Estimated by a model fitted to DFT

We ran surrogate HSE06 on the nearest-neighbour configuration of interstitial C and C on the Si sublattice in α-quartz SiO2 (remark: shallow levels aren't counted) and found that its ε(+1/0) referenced to the valence band edge is 3.65 eV.

When the As_O-Ga_i complex in beta-Ga2O3 is calculated with surrogate HSE06 (remark: shallow levels aren't counted), the +8/+6 thermodynamic level (from VBM) is 0.41 eV.

We ran ML-estimated HSE06 on the nearest-neighbour pair of an extra Li atom between lattice sites and the La-on-Hf substitution in HfO2 (Pca21) (remark: shallow levels aren't counted) and found that its location of ε(-2/-3) above the valence band edge is 6.03 eV.

When Bi_Si–V_Si pair carrying total charge +3 in 3C-SiC is calculated with surrogate HSE06, the migration barrier is 7.12 eV.